Machine-learning estimates, not calculations

monoclinic HfO2 (P21/c), interstitial Cu next to interstitial N | ML-HSE06 | binding energy (positive if they attract) (Cu_i(+2) + N_i(+1) → Cu_i–N_i(+3)) -0.03 eV
cuprite Cu2O, nearest-neighbour configuration of one C atom in place of a host O atom and substitutional Ag on the Cu site | ML-predicted HSE06 | binding energy of the complex formed via Ag_Cu(0) + C_O(-2) → Ag_Cu–C_O(-2) 0.1 eV
wurtzite GaN (P63mc), Be interstitial and a single Ni interstitial on neighbouring sites | ML-estimated HSE06 | stabilization energy of the pair in Be_i(+2) + Ni_i(+2) → Be_i–Ni_i(+4) -1.69 eV
SiGe, ordered as zinc blende (the real alloy is random), F on Si's site next to Sb on Si's site | ML-HSE06 | binding energy of the complex formed via F_Si(0) + Sb_Si(+1) → F_Si–Sb_Si(+1) 0.6 eV
periclase (MgO), C_i interstitial beside Ga substituting for Mg | surrogate HSE06 | binding energy for E_F pinned at mid-gap 0.33 eV
CuAu-I ordered InGaAs2 (P-4m2), Li_Ga-O_As complex, an ordered alloy | ML-HSE06 | neutral binding energy 1.96 eV
α-quartz GeO2 (P3121), Al on Ge's site next to Br on O's site | estimated HSE06 | binding energy (Fermi level at the conduction band's bottom) 0.8 eV
β-Si3N4, complex of As at a Si site and interstitial O | estimated HSE06 | energy lowering upon pairing, As_Si(+1) + O_i(0) → As_Si–O_i(+1) -0.08 eV
rhombohedral LaAlO3, nearest-neighbour pair of one Ga atom in place of a host Al atom and the Ga-on-O substitution | estimated HSE06 | neutral-state association energy 0.29 eV
silicon, Ni atom at an interstitial site beside an Au_Si substitution | estimated HSE06 | binding energy (positive if they attract) (Fermi level at mid-gap) 0.64 eV
α-Al2O3, Fe_Al substitutional defect adjacent to the C_O substitutional defect | estimated HSE06 | binding energy (Fermi level at the conduction band's bottom) -0.87 eV
4H-SiC, Si_C substitutional defect directly beside one Bi atom in place of a host Si atom | ML-HSE06 | binding energy of the neutral pair 0.38 eV